| formula | symmetry | functional | result |
|---|---|---|---|
| Ni<sub>10</sub>GaV<sub>3</sub>Nd | No. 187 | ML-r2SCAN | plasma frequency 2.11 eV |
| Ti<sub>2</sub>P<sub>3</sub>Se | No. 99 | ML-r2SCAN, from the Fermi surface | ⟨ω<sub>p</sub>⟩ 3.98 eV |
| Pd<sub>2</sub>ScBa | No. 123 | ML-r2SCAN | plasma frequency 4.55 eV |
| RuCrVSi | No. 216 | ML-r2SCAN | plasma frequency 3.17 eV |